Task: estimate the ML-DFT (r2SCAN) result for the (111) surface of CuGaSn in F-43m.
Answer: γ_surf 0.65 J m-2

Q: What does ML-r2SCAN+U give for orthorhombic Cs6K4Ni5O20 in Pmm2, No. 25 (at 300 K)?
A: The phonon thermal conductivity of the isotopically pure crystal is 0.63 W/(m K).

Task: estimate the ML-r2SCAN with HSE06 band edges result for a TaPt2/β-Ga2O3(001) Schottky junction (remark: this method failed a lab check).
Answer: n-type SBH 0.31 eV

Q: What does ML-r2SCAN+U give for triclinic TlFeCo3P2O12 in P1, No. 1?
A: The electron effective mass m* is 5.1 m_0.

Task: estimate the ML-hybrid DFT (HSE06) result for tetragonal NaAl3Te4Pt4O24 in I4mm, No. 107.
Answer: estimated energy gap 1.78 eV

Q: What does ML-r2SCAN+U give for tetragonal MgTi4Mn2MoO12 in I4/m, No. 87?
A: The electron effective mass m* is 3.1 m_0.

Q: What does ML-r2SCAN+rVV10 with HSE06 band edges give for 1L MoS2 in contact with CuZn(110) (remark: this method failed a lab check)?
A: The n-type SBH is 0.47 eV.

Q: What does ML-DFT (r2SCAN) give for the Zn_Pt–Pt_Zn double antisite in orthorhombic BaMgPtZn2 in Imm2, No. 44 (charge: 0)?
A: The close anti-site pair energy is 0.52 eV.

Q: What does ML-DFT (r2SCAN) give for rhombohedral KThPt4 in R32, No. 155?
A: The shear modulus is 30.9 GPa.

Q: What does ML-DFT (r2SCAN) give for tetragonal Y5GaS5 in P-4m2, No. 115?
A: The intrinsic resistivity at 300 K is 37.9 uOhm cm.

Task: estimate the ML-r2SCAN+rVV10 result for triclinic SrCuAsC2S6(110) surface in P-1, No. 2.
Answer: γ_surf 0.28 J m-2

Q: What does ML-r2SCAN+rVV10 give for amorphous Te48Se28Al24 (remark: a learned potential made the glass)?
A: The energy of formation ΔEf is -0.35 eV/atom.

Task: estimate the ML-hybrid DFT (HSE06) result for triclinic C12H34Gd2Br2O26P4 in P-1, No. 2.
Answer: estimated energy gap 5.38 eV

Q: What does ML-r2SCAN+rVV10 give for TiC2N6H12F6 in C2/m?
A: The hole mass is 4.5 m_0.

Task: estimate the ML-r2SCAN+rVV10 result for orthorhombic SrBi2Ta2O9(100) covered by cubic GaAs(110) (remark: this method failed a lab check).
Answer: work of separation (WoS) 1.13 J m-2

Q: What does ML-r2SCAN with HSE06 band edges give for W on V's site in CuMgVO4 in Cmcm (remark: further charges may be stable)?
A: The transition level ε(1+/0) measured from the VBM is 1.77 eV.

Task: estimate the ML-r2SCAN+rVV10 result for hexagonal BN(0001) covered by anosovite-type Ta3N5(001) (remark: this method failed a lab check).
Answer: work of separation (WoS) 0.49 J m-2

Task: estimate the ML-HSE06 on a learned potential's paths result for Ti migration by the interstitial mechanism in Ti2Pt2InSb in I-42d (charge: 1, path: the easiest).
Answer: diffusion barrier 1.46 eV

Task: estimate the ML-DFT (r2SCAN) result for SrCd2Sb2 in Immm (at 300 K).
Answer: phonon thermal conductivity of the isotopically pure crystal 1.10 W/(m K)

Task: estimate the ML-DFT (r2SCAN) result for orthorhombic RbOLi(010) surface in Cmc21, No. 36.
Answer: VBM depth below vacuum 1.80 eV

Q: What does ML-DFT (r2SCAN) give for tetragonal MgZr4Co5 in P4/mmm, No. 123?
A: The shear modulus is 68 GPa.

Q: What does ML-r2SCAN+rVV10 give for triclinic Rb2Na3In5S6O4 in P1, No. 1?
A: The static dielectric constant κ is 9.2.

Q: What does ML-r2SCAN on a learned potential's paths give for migration of the calcium vacancy in monoclinic Ca4EuTe(BTe3)3 in Cm, No. 8 (ion charge: 2, path: the easiest)?
A: The diffusion barrier is 0.76 eV.

Task: estimate the ML-HSE06+SOC result for the In0.125Ga0.875As0.5P0.5/InxAl1−xP (x = 0.0625) interface grown on In0.275Al0.725As(001) (remark: this method failed a lab check).
Answer: ΔEv (first layer relative to the second layer) 0.64 eV